Estimates for ideal, clean interfaces

Calculations on Pm-3m SrZrO3(100) on P63/mmc BN(0001) with ML-predicted r2SCAN+rVV10 yield a work of separation per unit area of 0.5 J/m^2.
Calculations on an ErMg(110)/ferroelectric orthorhombic ZrO2(100) stack with ML-predicted r2SCAN+rVV10 (remark: this method failed a lab check: work of separation) yield a work of separation per unit area of 2.1 J/m^2.
With ML-predicted r2SCAN+rVV10, we obtain for an AlB2(0001)/Os(10-11) stack a work of separation per unit area of 5.5 J/m^2.
Calculations on a CdCN2(01-12)/CaMoO4(001) stack with ML-predicted r2SCAN+rVV10 yield a work of separation per unit area of 0.6 J/m^2.
With ML-predicted r2SCAN+rVV10, we obtain for a SiS2(010)/WO3(001) stack a work of separation per unit area of 0.2 J/m^2.
With ML-predicted r2SCAN+rVV10, we obtain for a V3S(110)/Fe(100) stack a work of separation per unit area of 3.6 J/m^2.
With ML-predicted r2SCAN+rVV10, we obtain for an YPt3(100)/TiSe2(0001) stack a work of separation per unit area of 1.5 J/m^2.
With ML-predicted r2SCAN+rVV10, we obtain for a LiTa3O8(110)/Bi4Si3O12(110) stack a work of separation per unit area of 0.7 J/m^2.
Calculations on a TaRu(111)/SrPd2(110) stack with ML-predicted r2SCAN+rVV10 yield a work of separation per unit area of 3.6 J/m^2.
With ML-predicted r2SCAN+rVV10, we obtain for a Pd2B(110)/ZrTe(10-11) stack a work of separation per unit area of 2.5 J/m^2.
With ML-predicted r2SCAN+rVV10, we obtain for P42/mnm CrO2(100) on P4/mmm TaRu(101) a work of separation per unit area of 3.7 J/m^2.
Calculations on a Ba3Nb2O8(0001)/K3Sb(0001) stack with ML-predicted r2SCAN+rVV10 yield a work of separation per unit area of 0.9 J/m^2.
With ML-predicted r2SCAN+rVV10, we obtain for a Pt2Ge(10-11)/Pt(111) stack a work of separation per unit area of 3.2 J/m^2.
With ML-predicted r2SCAN+rVV10, we obtain for P4132 Ta3Al2C(110) on Pm-3n Mo3Si(110) a work of separation per unit area of 5.4 J/m^2.
With ML-predicted r2SCAN+rVV10, we obtain for a TiSi2(001) (Fddd)/In(110) stack a work of separation per unit area of 1.5 J/m^2.
With ML-predicted r2SCAN+rVV10, we obtain for a NdOCl(001)/CdCN2(01-12) stack a work of separation per unit area of 0.3 J/m^2.
With ML-predicted r2SCAN+rVV10, we obtain for a Re(10-10)/AuSn(10-11) stack a work of separation per unit area of 2.8 J/m^2.
With ML-predicted r2SCAN+rVV10, we obtain for a ThIr5(11-21)/Mo(110) stack a work of separation per unit area of 5 J/m^2.
Calculations on a Tc(10-11)/VIr3(111) stack with ML-predicted r2SCAN+rVV10 yield a work of separation per unit area of 5.5 J/m^2.
Calculations on Cmcm AgCuS(001) on P21/m PbTi3O7(001) with ML-predicted r2SCAN+rVV10 yield a work of separation per unit area of 0.9 J/m^2.
Calculations on a TiAl(101)/Bi2O2S(110) stack with ML-predicted r2SCAN+rVV10 (remark: this method failed a lab check: work of separation) yield a work of separation per unit area of 2.3 J/m^2.
Calculations on P4/mmm CoPt(001) on P-3m1 PtSe2(0001) with ML-predicted r2SCAN+rVV10 yield a work of separation per unit area of 1.9 J/m^2.
With ML-predicted r2SCAN+rVV10, we obtain for Pnma CuSbS2(001) on Fddd RuAl2(111) a work of separation per unit area of 2 J/m^2.
With ML-predicted r2SCAN+rVV10, we obtain for a LaMg2(100)/KF(100) stack (remark: this method failed a lab check: work of separation) a work of separation per unit area of 0.5 J/m^2.